Formula	Symmetry	Case	Functional	Result
MgIn₂SnP₄	I4̄2m	-	ML-r²SCAN	mean lattice thermal conductivity with one isotope of each element at 300 K by the Boltzmann equation in r2SCAN 26.4 W/(m K)
Hf3GeO8	P1	temperature: 300	ML-r²SCAN	mean lattice thermal conductivity with one isotope of each element at 300 K by the Boltzmann equation in r2SCAN 5.2 W/(m K)
AlSbSe4	I222	at 300 K	ML-r2SCAN+rVV10	isotopically pure lattice thermal conductivity 2.15 W/(m K)
mazorite (barium phosphate)	-	T = 300 K	ML-r²SCAN	isotopically pure lattice thermal conductivity 1.98 W/(m K)